ordered Cs0.5Na0.5AgTe (C2/m)
functional: ML-r2SCANh
remark: without LO-TO splitting
highest zone-center phonon frequency: 177 cm-1

NiBr2In6 (P-3m1), (01-11)-oriented surface
functional: ML-RPBE
adsorption energy of CH3 by RPBE: 1.1 eV

barium strontium fluoride BaSr2F (P422)
functional: ML-r2SCAN+rVV10
remark: without LO-TO splitting
highest zone-center phonon frequency: 231 cm-1

Ga2ZnSiP4 (I-42m), (102)-oriented surface
functional: ML-r2SCAN meta-GGA
ionization energy: 5.6 eV

MgSrBN2F (R3m)
functional: ML-HSE06 hybrid DFT
predicted band gap: 3.8 eV

amorphous Ge61Si22Se17
functional: ML-r2SCAN+rVV10
remark: a learned potential made the glass
formation energy: 0.1 eV/atom

PtIn2(111) (Fm-3m) grown on BaCu2O2(100) (I41/amd)
functional: ML-r2SCAN+rVV10
remark: this method failed a lab check
work of separation: 1.1 J/m²

amorphous In2O3-Nb2O5-Ga2O3 (30 mol% Nb2O5 and 10 mol% Ga2O3, balance In2O3)
functional: ML-r2SCAN+rVV10
remark: a learned potential made the glass
Young's modulus: 98 GPa